Estimates, from a fitted model

compound | ML-estimated lattice parameter a [Å]
Cr0.16Pt5.84P (P4/mmm) is 4.81
CoSiRhAu (F-43m) is 5.09
K2HfTeO6 (R-3) is 6.9
K2HfCaF8 (I-4) is 6.5
BiCoHo (F-43m) is 7.0
Zr2FeB2Os5 (P4/mbm) is 9.6
Al8V17Co17Cu8Ir17Pd33 (Fm-3m) is 4.14
Zr3Co3ZnF20 (P6_3/m) is 7.1
YNiAsO (P4/nmm) is 3.87
CsCaSb (P4/nmm) is 5.39
LiTa3Se2O12 (P-3m1) is 5.90
CsTmF4 (P32) is 7.4
MgLaSn (P-62m) is 6.16
Ba2La2YTlO7 (P4/mmm) is 5.29
Ba2MnMo0.2W0.8O6 (Fm-3m) is 8.3
Mn0.44Al0.56Ni3 (Pm-3m) is 3.64